About these data: all values are estimated by a machine-learned model of the named method and are neither calculated nor measured. Some random noise has been added.

With exchange and correlation described by ML-r2SCAN, the interfacial dopant segregation energy for the Rh2Sb/Si(110) interface with a single Nb interstitial (remark: an idealized interface) is about -2.52 eV.
According to ML-r2SCAN+rVV10, the separation energy per unit area (after relaxation, impurity kept on the side that minimizes the energy) for Tl(0001) on rock salt-type TaN(110) with 8.6 Cr atoms per square nanometre between them (remark: this method has passed no lab check, and failed one on pairs that react) equals 2.0 J/m2.
In the ML-HSE06 description of a single Br atom replacing Se paired with a vacancy left by a missing Se atom at nearest-neighbour distance in zinc-blende ZnSe, the pair binding energy (energy of the isolated neutral defects minus that of the neutral pair) is 1.15 eV.
Evaluating the segregation energy (minimum dopant energy over interface sites minus its energy within the semiconductor) for a single Mn interstitial at the interface that Si(110) forms with AuSn (relaxed from COD 1510301) (remark: an idealized interface) with ML-r2SCAN gives -1.4 eV.
Estimated binding energy (energy released when two neutral defects form a neutral pair) for In on the Ge sublattice and Ni substituting for Ge on neighbouring sites in SiGe (F-43m) (ML-HSE06): 0.4 eV.
Our ML-r2SCAN estimate of the work of adhesion (energy per area to part the interface into relaxed surfaces, leaving the impurity where the energy is lower) for Ta(110) deposited over 1.1e15 atoms/cm² of S on BeO(11-20) (wurtzite structure) (remark: not checked against measurements) is 0.2 J/m2.
Here the relaxed work of separation (impurity left on the energetically preferred surface) for the Au(001)/Nb2C(01-12) (anti-CdI2 structure) boundary decorated with Mg at an areal density of 3.5 nm^-2 (remark: this method has passed no lab check, and failed one on pairs that react) is given by ML-r2SCAN+rVV10 as about 3.52 J/m2.
For reference, the ML-r2SCAN relaxed separation work (lower of the values for leaving the impurity on the film or on the substrate) for a layer of Sn(100) on a substrate of CoSi2(110) (fluorite structure) with 1 ML of O sandwiched between them (remark: not checked against measurements) is 0.30 J/m2.
In ML-r2SCAN+rVV10, the impurity-modified work of separation associated with the Pt(111)/O-ended delafossite-type PtCoO2(0001) interface with 8.3e14 O atoms per square centimetre (remark: this method has passed no lab check, and failed one on pairs that react) is 0.7 J/m2.
ML-HSE06 puts the pair stabilization energy (energy saved by combining two neutral defects into a neutral complex) for a complex of substitutional Ru on the Ge site and the Ca_Ge substitutional defect at nearest-neighbour separation in germanium at 1.5 eV.
For a system consisting of an overlayer of Pt(001) on O-ended PdCoO2(0001) (delafossite structure) with 8.5 H atoms per square nanometre at the buried interface (remark: not checked against measurements), the ML-r2SCAN relaxed work of separation is about 0.39 J/m2.
In ML-HSE06, the binding energy associated with a complex of one As atom in place of a host Ge atom and substitutional Ba at nearest-neighbour separation in germanium (remark: all defects neutral) is 1.8 eV.
